Estimated by a model fitted to DFT

ML-r2SCAN+rVV10 gives monoclinic HfTe3(001) deposited on cubic TaIr3(100) a work of separation per unit area of 2.21 J m⁻². ML-r2SCAN+rVV10 predicts that cubic Co(100) deposited on hexagonal ZnS(10-10) [4H polytype] (remark: this method failed a lab check: work of separation) has a work of separation per unit area of 1.46 J m⁻². ML-r2SCAN+rVV10 predicts that Fm-3m CoSi2(111) on F-43m BP(110) (remark: this method failed a lab check: work of separation) has a work of separation per unit area of 2.22 J m⁻². ML-r2SCAN+rVV10 gives tetragonal Ta5Si3(101) deposited on tetragonal KAgO(110) (remark: this method failed a lab check: work of separation) a work of separation per unit area of 2.08 J m⁻². ML-r2SCAN+rVV10 predicts that Im-3m Na(110) on Pnma YF3(010) (remark: this method failed a lab check: work of separation) has a work of separation per unit area of 0.42 J m⁻². ML-r2SCAN+rVV10 gives W(110) [Im-3m] deposited on cubic TmTl(111) a work of separation per unit area of 2.97 J m⁻². ML-r2SCAN+rVV10 predicts that Imma BaAg2(011) on P-3m1 MgO2H2(0001) (remark: this method failed a lab check: work of separation) has a work of separation per unit area of 0.58 J m⁻². ML-r2SCAN+rVV10 predicts that hexagonal Mo2GaC(0001) deposited on cubic Ir(111) has a work of separation per unit area of 6.04 J m⁻². ML-r2SCAN+rVV10 predicts that cubic Pd13Te3(111) deposited on hexagonal ZrNi3(0001) has a work of separation per unit area of 3.62 J m⁻². ML-r2SCAN+rVV10 predicts that P63/mmc Ho(0001) on P6/mmm NbB2(0001) has a work of separation per unit area of 4.48 J m⁻². ML-r2SCAN+rVV10 gives orthorhombic Pt3Ge2(001) deposited on cubic BaO(100) (remark: this method failed a lab check: work of separation) a work of separation per unit area of 1.14 J m⁻². ML-r2SCAN+rVV10 predicts that Ag(111) on LaScO3(100) (orthorhombic perovskite structure) (remark: this method failed a lab check: a work of adhesion's change between two substrates) has an interface separation energy of 0.84 J m⁻². ML-r2SCAN+rVV10 predicts that I4/m Nb5Te4(110) on Cmcm ScGe(001) has a work of separation per unit area of 1.1 J m⁻². ML-r2SCAN+rVV10 gives O-terminated PtCoO2(01−11) with a Sc(0001) overlayer (remark: this method has passed no lab check, and failed one on pairs that react) an interface separation energy of 5.15 J m⁻². ML-r2SCAN+rVV10 gives cubic ZrMo2(100) deposited on cubic K3OI(100) (remark: this method failed a lab check: work of separation) a work of separation per unit area of 2.36 J m⁻². ML-r2SCAN+rVV10 gives PbF2(110) with an Ir(111) overlayer (remark: this method failed a lab check: a work of adhesion's change between two substrates) an interface separation energy of 0.67 J m⁻². ML-r2SCAN+rVV10 predicts that cubic ThRh3(100) deposited on tetragonal Si3Ge(110) [diamond structure (100)] (remark: this method failed a lab check: work of separation) has a work of separation per unit area of 4.87 J m⁻². ML-r2SCAN+rVV10 predicts that tetragonal Nb21S8(100) deposited on orthorhombic FeAl6(100) has a work of separation per unit area of 2.66 J m⁻². ML-r2SCAN+rVV10 predicts that C-terminated Ti3AlC(001) with a La(111) overlayer (remark: this method has passed no lab check, and failed one on pairs that react) has an interface separation energy of 2.3 J m⁻². ML-r2SCAN+rVV10 predicts that R-3m As(0001) on Fm-3m Ir(110) has a work of separation per unit area of 2.77 J m⁻². ML-r2SCAN+rVV10 predicts that trigonal Tm2O2S(0001) deposited on monoclinic PbTi3O7(001) has a work of separation per unit area of 1.81 J m⁻². ML-r2SCAN+rVV10 predicts that NaF(110) with an Ag(001) overlayer (remark: this method failed a lab check: a work of adhesion's change between two substrates) has an interface separation energy of 0.49 J m⁻². ML-r2SCAN+rVV10 predicts that monoclinic BaO2H2(001) deposited on tetragonal CsN3(100) has a work of separation per unit area of 0.51 J m⁻². ML-r2SCAN+rVV10 gives TaN-terminated ε-TaN-type TaN(0001) with a La(111) overlayer (remark: this method has passed no lab check, and failed one on pairs that react) an interface separation energy of 3.45 J m⁻². ML-r2SCAN+rVV10 gives tetragonal SrS2(112) deposited on cubic KZnF3(100) a work of separation per unit area of 1.08 J m⁻². ML-r2SCAN+rVV10 predicts that R-3m Ti8C5(01-12) on P4/mbm Mo3B2(100) has a work of separation per unit area of 5.02 J m⁻². ML-r2SCAN+rVV10 predicts that hexagonal Hf2S(0001) deposited on hexagonal Ti2AlN(0001) has a work of separation per unit area of 4.01 J m⁻². ML-r2SCAN+rVV10 predicts that tetragonal zirconia-type ZrO2(101) with a Ga(010) overlayer (remark: this method failed a lab check: a work of adhesion's change between two substrates) has an interface separation energy of 0.63 J m⁻². ML-r2SCAN+rVV10 gives cubic Li2Se(110) deposited on cubic MgAl2O4(110) a work of separation per unit area of 1.31 J m⁻². ML-r2SCAN+rVV10 gives tetragonal Zr3Ge(100) deposited on cubic ZnSe(100) (remark: this method failed a lab check: work of separation) a work of separation per unit area of 2.57 J m⁻². ML-r2SCAN+rVV10 gives tetragonal Y2BiO2(001) deposited on cubic Ir(110) a work of separation per unit area of 3.92 J m⁻². ML-r2SCAN+rVV10 predicts that trigonal Te(10-10) deposited on orthorhombic CaH2(011) has a work of separation per unit area of 0.45 J m⁻².